ML-r2SCAN+U+rVV10 predicts that Cs2BaPu3O12 (space group P-1, #2) (remark: without LO-TO splitting) has a highest Γ-point phonon frequency of 829 cm^-1.

ML-r2SCAN gives amorphous As45Sc28Al22Y5 oxynitride with 6% N (remark: a learned potential made the glass) a formation energy of -2.68 eV atom⁻¹.

ML-r2SCAN gives Mo2SeS3F4 (space group P1, #1) a predicted bandgap energy of 1.91 eV.

ML-r2SCAN gives ordered YGa0.5Al2.5 (space group Amm2, #38) a mean linear CTE at room temperature of 13.7 ×10⁻⁶ K⁻¹.

ML-r2SCAN predicts that YTaSi2O8 (space group I4122, #98) has a high-frequency dielectric constant of 3.61.

ML-r2SCAN gives Co0.88Hf0.08P0.04 glass (remark: a learned potential made the glass) a mass density of 9.61 g/cc.

ML-r2SCAN gives PbNiO2 (space group Ima2) an average lattice thermal conductivity κL at room temperature without isotope scattering (Boltzmann transport equation, r2SCAN) of 2.06 W/m-K.

ML-r2SCAN predicts that CaB2O4 (calcium metaborate) (space group R-3, #148) has a r2SCAN high-frequency relative permittivity of 2.63.